Estimates, from a fitted model

For each compound: ML-estimated melting point T_m [K]; ML-estimated coefficient of linear thermal expansion [10⁻⁶ K⁻¹]; ML-estimated bulk modulus [GPa]; ML-estimated atomic volume Ω [Å³]
Sm$_3$SbO$_7$ is 2291 8.9 160 13.84
Mg0.9Li0.1 is 826 26.8 33 22.8
RbBaF$_3$ (Pm-3m, #221) is 1287 22.5 38 22.0
Li$_4$C$_5$ is 978 27.3 38 11.36
TcHO4 is 491 39.6 20 12.90
Er$_{26}$Os$_8$In$_9$ is 1539 10.5 80 24.6
CuGa$_4$ is 494 18.0 76 17.14
Tb$_2$Zr$_2$Te$_7$ is 1583 13.2 42 29.8
Co$_2$Sn$_3$Se$_3$ is 1145 11.5 90 20.8
NGe4 (I4/mmm) is 840 10.6 65 18.30
La$_2$Au$_3$Si$_5$ is 1600 12.2 110 19.28
Ce$_2$Ni$_3$B$_5$ is 1787 8.8 160 11.68
Ba$_7$H$_{12}$Br$_2$ is 1160 18.7 29 20.3
Li$_2$ZnS$_2$ is 1401 18.3 51 16.96
CrTe2O5 is 1283 10.6 47 14.84
CaGe$_5$ (P6/mmm, #191) is 848 14.6 60 20.9
Pr26Sn9Ru8 (P4/mbm) is 1249 12.0 55 28.2
AgBi(GeSe3)2 (P-31c) is 911 12.8 36 25.7
BaGa$_4$Te$_7$ is 1137 12.4 29 32.4
AgSb(PSe$_3$)$_2$ is 775 16.4 29 25.2
CsVS3 is 927 27.1 15 28.3
fluorine is 78.0 44.1 4.0 15.15
YbIn5 is 760 20.2 47 26.1
SrLa$_2$F$_8$ is 1467 15.8 80 14.57
CaSiP$_2$ is 1592 9.2 65 21.2
Ni$_5$Ga$_2$ is 1320 13.7 170 11.59
Tb$_{26}$Rh$_8$C$_9$ is 1526 8.8 90 21.6
MnB6 is 2092 7.2 230 7.26
Bi$_2$Rh$_3$SeO is 1213 12.8 110 18.38
Ca$_3$Tm$_3$As$_5$ is 2052 12.4 62 24.7
La3Rh is 1026 12.2 39 30.8
CCrO2 is 1733 9.0 110 10.59